Surrogate-model predictions

1. α-Al2O3, Ga on Al's site next to interstitial C: surrogate HSE06 energy lowering upon pairing, Ga_Al(0) + C_i(0) → Ga_Al–C_i(0) 0.22 eV
2. β-Si3N4, C_N substitution paired with C substituting for N: surrogate HSE06 complex binding energy, C_N(+1) + C_N(+1) → C_N–C_N(+2) 0.44 eV
3. 4H-SiC, S on the Si sublattice as a nearest neighbour of a single Cr interstitial: estimated HSE06 complex binding energy for total charge +3 -0.77 eV
4. c-Si, Fe_i-Li_i pair: surrogate HSE06 neutral complex dissociation energy 0.17 eV
5. hexagonal La2O3, W-on-La substitution directly beside the Hf-on-La substitution: ML-predicted HSE06 binding energy at E_F = mid-gap 0.24 eV
6. monoclinic HfO2 in P21/c, B_Hf substitutional defect in the first coordination shell of the Hf vacancy: ML-estimated HSE06 binding energy of the -1 complex 1.05 eV
7. crystalline InGaZnO4, with Ga and Zn ordered in rows, Zr on Ga's site next to interstitial H: ML-HSE06 defect-pair binding energy for Zr_Ga(+1) + H_i(+1) → Zr_Ga–H_i(+2) -0.16 eV
8. baddeleyite (ZrO2), vacancy on the Zr sublattice next to the C-on-O substitution: ML-estimated HSE06 binding energy associated with C_O(-2) + v_Zr(-4) → C_O–v_Zr(-6) -1.48 eV
9. diamond, extra C atom between lattice sites and a single Co interstitial side by side: ML-estimated HSE06 neutral-state association energy 3.86 eV
10. zinc-blende SiGe, Sr_Si-F_i pair, an ordered alloy: ML-predicted HSE06 fixed-charge binding energy (q = -1) 0.99 eV
11. rhombohedral LaAlO3 in R-3c, single Ta atom replacing La directly beside substitutional Nb on the La site: estimated HSE06 charge-conserving binding energy for Nb_La(-1) + Ta_La(-1) → Nb_La–Ta_La(-2) 0.63 eV
12. ZnTe in F-43m, nearest-neighbor pair of Sc at a Zn site and O substituting for Te: ML-HSE06 binding energy when E_F lies at the valence band's top 0.46 eV
13. HfZrO4 in Pc, B on Zr's site next to interstitial N, an ordered alloy: ML-estimated HSE06 stabilization energy of the pair in B_Zr(-1) + N_i(+1) → B_Zr–N_i(0) 1.75 eV
14. cubic Y2O3, Zr_Y substitutional defect in the first coordination shell of the Cu interstitial: estimated HSE06 E_B (neutral) 1.17 eV
15. hexagonal BN, zinc in place of one boron atom beside fluorine on the nitrogen site: ML-predicted HSE06 binding energy (Fermi level at the conduction band's bottom) 1.54 eV
16. zinc-blende GaAs, complex of a Cu_Ga substitution and Hf on the Ga site: estimated HSE06 fixed-charge binding energy (q = -1) 0.64 eV
17. wurtzite GaN, Be occupying one Ga site in the first coordination shell of interstitial N: ML-HSE06 binding energy at E_F = mid-gap 1.59 eV
18. zinc-blende GaP, S_P-Co_i pair: ML-predicted HSE06 energy gain upon S_P(+1) + Co_i(+1) → S_P–Co_i(+2) -0.43 eV
19. zinc-blende CdTe, tin replacing a cadmium atom next to zinc in place of one cadmium atom: surrogate HSE06 binding energy (positive if they attract) (between neutral defects) 0.13 eV
20. fluorite CaF2, B_Ca substitutional defect in the first coordination shell of one Be atom in an interstitial position: ML-predicted HSE06 complex binding energy for total charge +3 0.31 eV
21. Ge-I, S_Ge-Li_i complex: ML-HSE06 neutral-state association energy 0.61 eV
22. β-Ga2O3, Be atom occupying a Ga site next to Cu in place of one Ga atom: ML-estimated HSE06 binding energy with the Fermi level at the conduction band's bottom -0.59 eV
23. bulk 2H-WSe2, Cl at a site normally held by Se in the first coordination shell of Ga on the Se sublattice: ML-HSE06 binding energy (positive if they attract) (Cl_Se(+1) + Ga_Se(-1) → Cl_Se–Ga_Se(0)) 0.76 eV
24. rutile GeO2, interstitial Cr beside Te on the O site: ML-estimated HSE06 binding energy (positive if they attract) (Te_O(+1) + Cr_i(+3) → Te_O–Cr_i(+4)) -0.3 eV